Every entry in this file is a machine-learned estimate of what the listed functional would return, not a calculated or measured result. Some random noise has been added.

When a film of Ni(001) on Al2O3(11-20) (corundum type) with Mg at a dose of 9.8e14 cm^-2 at the interface (remark: not checked against measurements) is treated with estimated r²SCAN, the relaxed separation energy per unit area is 1.1 J m⁻².
Result for Mo on the W sublattice immediately neighbouring one Ti atom in place of a host W atom in 1L-WS2, estimated HSE06 level, neutral-state binding energy: 0.8 eV.
Q: What is the estimated r²SCAN segregation energy for Ti at an interstitial site at the Ge(111) face beneath a layer of Y (hcp) (remark: an idealized interface)? A: about -3.1 eV.
What does estimated r²SCAN give for the dopant segregation energy (best interface site relative to the semiconductor interior, negative if the interface is preferred) of Zn on the Si sublattice at the interface that SiGe(100) forms with Rh (remark: an idealized interface)? about -0.7 eV.
The table lists the estimated HSE06 Eb (neutral pair from neutral constituents, positive if bound) for a vacancy–tellurium defect pair (V_O–Te_O) in hexagonal La2O3 (#164) as 0.3 eV.
As for a monovacancy with three B substituted in its first shell in diamond-cubic Ge (Fd-3m) with interstitial Fe attached, the capture energy (drop in energy on adding one neutral interstitial to the neutral cluster) with estimated HSE06 comes out at about 4.20 eV.
Estimated HSE06 stepwise interstitial binding energy for an interstitial C atom bound to a monovacancy with two N substituted in its first shell in diamond-cubic germanium (remark: all defects neutral): 3.0 eV.
Based on estimated r²SCAN, the interface segregation energy for TiAl on SiGe(110) with an interstitial Ta atom at the interface (remark: an idealized interface) is estimated at -2.3 eV.
We report the estimated HSE06 binding energy (positive if they attract) (between neutral defects) for a Zn_Mg-V_Mg pair in B1 magnesium monoxide as 0.4 eV.
The entry for N-terminated ε-Fe2N-type Ta2N(11-21) coated with Ca(111), with N at a dose of 1.3e15 cm^-2 at the boundary (remark: this method has passed no lab check, and failed one on pairs that react) records the estimated r2SCAN+rVV10 relaxed work of separation (impurity left on the energetically preferred surface) as about 1.13 J m⁻².
For the complex binding energy for neutral pair from neutral constituents (energy released on pairing) for a substitutional gold impurity at the gallium site neighboring a substitutional cobalt impurity at the indium site in monoclinic InGaZnO₄ (#10, an ordered alloy), the estimated HSE06 value is 0.0 eV.
Based on estimated HSE06, the pair binding energy (neutral pair from neutral constituents, isolated defects minus complex) for a Bi–Se defect pair (BiSi–SeGe) in zinc-blende Si0.5Ge0.5 (an ordered alloy) is estimated at 1.1 eV.
With estimated HSE06, the interstitial-to-cluster binding energy for the Mo interstitial trapped by a vacant site bordered by four Ga in substitutional positions in silicon (remark: all defects neutral) is 1.6 eV.
Estimated HSE06 predicts the association energy (> 0 is attractive) for neutral pair from neutral constituents for P on Ga's site next to Sb on Ga's site in wurtzite GaN (P63mc) to be 0.7 eV.
Property: association energy (neutral pair from neutral constituents, energy cost of separating the pair); system: a defect pair of As incorporated on the O sublattice and Ga incorporated on the Zr sublattice in baddeleyite (ZrO₂); estimated HSE06 value: 2.3 eV.
Within the estimated HSE06 approximation, the defect binding energy (pair and separate parts all uncharged, positive means bound) for an extra Cu atom on the monolayer adjacent to a single B adatom in 1L-MoS2 takes the value 1.4 eV.
As for a Co atom occupying a Ge lattice site paired with a H atom occupying a Ge lattice site (Co_Ge–H_Ge) in zinc-blende Si0.5Ge0.5 (atomically ordered alloy), the pair binding energy (> 0 is attractive) for neutral defects with estimated HSE06 comes out at 0.40 eV.
